Estimates for ideal, clean interfaces

1. ZrIr3(111) (Pm-3m)/Bi2OS2(001) (P4/nmm) stack: surrogate r2SCAN+rVV10 (remark: this method failed a lab check: work of separation) work of separation (WoS) 1.84 J/m²
2. LaCd(111) (Pm-3m)/NbPd3(001) (I4/mmm) stack: surrogate r2SCAN+rVV10 work of separation (WoS) 2.78 J/m²
3. CrB(021) (Cmcm)/ZrO2(110) (Pca2_1) stack: surrogate r2SCAN+rVV10 (remark: this method failed a lab check: work of separation) work of separation (WoS) 2.97 J/m²
4. Fd-3m HfMo2(100) on Fm-3m Ir2P(110): surrogate r2SCAN+rVV10 work of separation (WoS) 5.13 J/m²